According to ML-r2SCAN, Hf<sub>12</sub>TaAl<sub>34</sub>Si<sub>3</sub>B (#1) has a longitudinal sound speed of 6.0 km/s.
At the ML-r2SCAN level, La4GaSi3 (Cmcm) shows a longitudinal sound speed of 4.7 km/s.
According to ML-r2SCAN, Ca2Ni3Au4Sn (P-3m1) has a longitudinal sound speed of 3.5 km/s.
According to ML-r2SCAN, LaTiVO<sub>6</sub> (#56) has a longitudinal sound speed of 6.6 km/s.
At the ML-r²SCAN+U level, CaLa<sub>2</sub>CoO<sub>6</sub> (#148) shows a longitudinal sound speed of 5.9 km/s.
According to ML-r2SCAN, Ce<sub>8</sub>ZnIr<sub>3</sub> (#123) has a longitudinal sound speed of 3.0 km/s.
At the ML-r2SCAN level, Ir2WB (P4/mmm) shows a longitudinal sound speed of 5.7 km/s.
According to ML-r²SCAN+U, Y<sub>2</sub>MgMnO<sub>6</sub> (#12) has a longitudinal sound speed of 7.1 km/s.
According to ML-r2SCAN, La<sub>4</sub>CN (#10) has a longitudinal sound speed of 3.1 km/s.
According to ML-r²SCAN+U, Na<sub>3</sub>Mg<sub>10</sub>Nb<sub>2</sub>Ni<sub>4</sub>O<sub>21</sub> (#123) has a longitudinal sound speed of 7.9 km/s.
According to ML-r²SCAN+U, FeCuMo<sub>2</sub>P<sub>2</sub>O<sub>14</sub> (#156) has a longitudinal sound speed of 6.0 km/s.
At the ML-r2SCAN level, Ca<sub>2</sub>Ni<sub>7</sub>NaP<sub>3</sub> (#119) shows a longitudinal sound speed of 5.9 km/s.
At the ML-r2SCAN level, Y<sub>6</sub>In<sub>8</sub>Cu<sub>3</sub>Sb<sub>4</sub>Ir<sub>9</sub> (#6) shows a longitudinal sound speed of 4.2 km/s.
At the ML-r²SCAN+rVV10 level, ordered Ba<sub>0.8</sub>Ca<sub>0.2</sub>Se (#166) shows a longitudinal sound speed of 4.0 km/s.
At the ML-r2SCAN level, Nb<sub>2</sub>Cr<sub>4</sub>C<sub>3</sub> (#164) shows a longitudinal sound speed of 7.1 km/s.
According to ML-r2SCAN, Sr(PF<sub>6</sub>)F (#2) has a longitudinal sound speed of 3.8 km/s.
At the ML-r2SCAN level, Sc<sub>3</sub>TmO<sub>6</sub> (#148) shows a longitudinal sound speed of 7.2 km/s.
At the ML-r2SCAN level, YAgAs2 (Pbcm) shows a longitudinal sound speed of 4.6 km/s.
At the ML-r²SCAN+rVV10 level, TlAmTe<sub>2</sub> (#166) shows a longitudinal sound speed of 2.6 km/s.
According to ML-r²SCAN+rVV10, S6H5I3Se (Amm2) has a longitudinal sound speed of 2.4 km/s.
At the ML-r2SCAN level, HfTa6Zn4Cr2Co (I4/mmm) shows a longitudinal sound speed of 4.5 km/s.
At the ML-r²SCAN+U level, Ni<sub>3</sub>TiSb<sub>2</sub>(AsO<sub>4</sub>)<sub>6</sub> (#146) shows a longitudinal sound speed of 5.8 km/s.
At the ML-r2SCAN level, Ti7Mn2CoGe2 (P6/mmm) shows a longitudinal sound speed of 6.1 km/s.
At the ML-r2SCAN level, Nb2MoZn6 (R-3m) shows a longitudinal sound speed of 5.8 km/s.